Estimated by a model fitted to DFT

- monoclinic ZrO2, nearest-neighbor pair of a vacant Zr site and Be on the Zr site: ML-estimated HSE06 (remark: shallow levels aren't counted) ε(-1/-2) referenced to the valence band edge 1.66 eV
- ferroelectric orthorhombic HfO2, complex of a vacancy on the oxygen site and interstitial copper: ML-predicted HSE06 (remark: shallow levels aren't counted) transition level above valence band (-2/-3) 5.46 eV
- 4H-SiC (P63mc), complex of Cl occupying one Si site and Li substituting for Si at nearest-neighbour separation: surrogate HSE06 (remark: shallow levels aren't counted) transition level above valence band (-1/-2) 2.37 eV
- wurtzite GaN (P63mc), nearest-neighbor pair of a sodium atom at an interstitial site and an indium atom occupying a gallium site: ML-estimated HSE06 binding energy (attraction positive) for In_Ga(0) + Na_i(+1) → In_Ga–Na_i(+1) 0.07 eV